ML-HSE06 predicts that monoclinic CaGdAlGeO₆ (Pc) has a predicted E_gap of 6.18 eV.

ML-HSE06 predicts that monoclinic Ba₂CaY₆O₁₂ (C2/m) has a predicted E_gap of 4.74 eV.

ML-HSE06 with spin-orbit coupling gives cubic K₃SmSb₂ (Ia3̄) (remark: 4f levels left out) a predicted E_gap of 1.73 eV.

ML-HSE06 gives monoclinic CsK₂TcI₈ (P2/m) a predicted E_gap of 0.23 eV.

ML-HSE06 predicts that orthorhombic NaInBr₄ (P2₁2₁2₁) has a predicted E_gap of 3.98 eV.

ML-HSE06 gives orthorhombic K₂RbVO₄ (Pmmn) a predicted E_gap of 5.53 eV.

ML-GW (G0W0 from r2SCAN) predicts that triclinic HoWO₄Cl (P1̄) (remark: 4f levels left out) has a predicted E_gap of 6.09 eV.

ML-HSE06 predicts that monoclinic C₅H₃BrOIr (P2₁/c) has a predicted E_gap of 2.45 eV.

ML-HSE06 gives triclinic HfSnBi₂O₇ (P1̄) a predicted E_gap of 3.91 eV.

ML-HSE06 gives Rb2Sc2USe6 (C2/m) a predicted E_gap of 2.37 eV.

ML-DD-RSH-CAM with spin-orbit coupling predicts that monoclinic Ag₄GaAsO₆ (C2) has a predicted E_gap of 1.96 eV.

ML-DD-r2SCANH with spin-orbit coupling gives trigonal ordered Cs₁.₅K₀.₅OsO₄ (P3̄m1) a predicted E_gap of 4.09 eV.

ML-HSE06 gives tetragonal Hg₂GeTe₄ (I4̄2m) a predicted E_gap of 0.98 eV.

ML-HSE06 gives monoclinic ZrTeSe (C2/m) a predicted E_gap of 0.05 eV.

ML-HSE06 gives GaGe2Sn (I-42d) a predicted E_gap of 0.00 eV.

ML-QSGW gives trigonal ordered Al₂TlSb₁.₅P₁.₅ (P3̄1m) a predicted E_gap of 0.68 eV.

ML-DD-RSH-CAM with spin-orbit coupling predicts that orthorhombic ZrTi₈Ni₇O₂₅ (Imm2) has a predicted E_gap of 4.48 eV.

ML-G0W0 from HSE06 with spin-orbit coupling gives orthorhombic BaPdNp₂S₄ (Cmcm) a predicted E_gap of 0.76 eV.

ML-HSE06 gives monoclinic N₆H₈O₅ (C2) a predicted E_gap of 4.31 eV.

ML-HSE06 gives monoclinic Sr₆Sc₂Al₄O₁₅ (C2) a predicted E_gap of 5.76 eV.

ML-HSE06+D3 gives RaS2 (P63/mmc) a predicted E_gap of 2.68 eV.

ML-HSE06 predicts that Li4CaAs2 (R-3m) has a predicted E_gap of 1.55 eV.

ML-HSE06 predicts that monoclinic Li₄ScTi₂N₅ (P2₁/m) has a predicted E_gap of 2.19 eV.

ML-HSE06 predicts that MnAgTe4 (C2/m) has a predicted E_gap of 0.00 eV.

ML-HSE06+D3 predicts that rhombohedral Sn₃Se₂S₄ (R3̄m) has a predicted E_gap of 1.49 eV.

ML-HSE06 predicts that Ca4Bi2In8S13 (P1) has a predicted E_gap of 1.35 eV.

ML-HSE06 predicts that rhombohedral PbRh₂I₂Br₆ (R32) has a predicted E_gap of 2.04 eV.

ML-HSE06 predicts that orthorhombic SrZrSb₂ (Pmma) has a predicted E_gap of 0.00 eV.

ML-HSE06 predicts that monoclinic HfGe₂Se₆ (P2) has a predicted E_gap of 1.74 eV.

ML-GW (G0W0 from r2SCAN) gives orthorhombic MgBaSe₂ (Cmcm) a predicted E_gap of 3.65 eV.

ML-HSE06 gives hexagonal CaGa₂P₂ (P6₃/mmc) a predicted E_gap of 0.73 eV.

ML-HSE06 gives triclinic C₁₆Fe₁₃ClO₄ (P1̄) a predicted E_gap of 0.12 eV.